Machine-learning estimates, not calculations

Within ML-predicted HSE06, vanadium interstitial migration in 4H-SiC (q = 0) is found to have a migration barrier of 2.82 eV.